# Approximate values from a learned model for materials that may not exist (not calculations)

Calculations on NbSSb (Cmcm) with ML-r2SCAN yield an interband ε2 (5 eV) of 13.

With ML-r2SCAN, we obtain for monoclinic Pa₃Ti₃Si₁₂Bi₂C₂ (P2₁/m) an interband ε2 (5 eV) of 13.

Calculations on orthorhombic ORu₂Ir (Cmcm) with ML-r2SCAN yield an interband ε2 (5 eV) of 7.9.

Calculations on cubic NaCo₄Si₂ (Fm-3m) with ML-r2SCAN yield an interband ε2 (5 eV) of 5.6.

Calculations on TmNi6Si4 (P-6m2) with ML-r2SCAN yield an interband ε2 (5 eV) of 9.

Calculations on tetragonal MoNi₆Cu (P4/mmm) with ML-r2SCAN yield an interband ε2 (5 eV) of 6.4.

With ML-r2SCAN, we obtain for orthorhombic Mg₃Al₆Cu₃Bi₃Rh₄ (Immm) an interband ε2 (5 eV) of 7.5.

Calculations on rhombohedral Zr₃Al₆Fe₇Co₁₁Ag₃ (R3) with ML-r2SCAN yield an interband ε2 (5 eV) of 7.5.

Calculations on tetragonal MgNbAu₂ (P4/mmm) with ML-r2SCAN yield an interband ε2 (5 eV) of 6.8.

Calculations on orthorhombic La₃ZrN₄ (Cmmm) with ML-r2SCAN yield an interband ε2 (5 eV) of 5.6.

With ML-r2SCAN, we obtain for Ta5Cu4Si4 (I4/m) an interband ε2 (5 eV) of 11.

With ML-r2SCAN, we obtain for Ru3Ag (P4/mmm) an interband ε2 (5 eV) of 6.3.

Calculations on tetragonal LaRuPtAl₂ (P4/nmm) with ML-r2SCAN yield an interband ε2 (5 eV) of 7.0.

With ML-r2SCAN, we obtain for trigonal Sr₂Pd₄AgAl₃ (P-31m) an interband ε2 (5 eV) of 3.7.

Calculations on cubic Si₇C₈P (F-43m) with ML-r2SCAN yield an interband ε2 (5 eV) of 7.7.

Calculations on orthorhombic BaAu₃Ga₂ (Cmcm) with ML-r2SCAN yield an interband ε2 (5 eV) of 5.5.